{"compound": "SrZr2Ge3", "space_group": "P6/mmm, #191", "method": "ML-r2SCAN", "ΔE_f [eV/atom]": -0.7}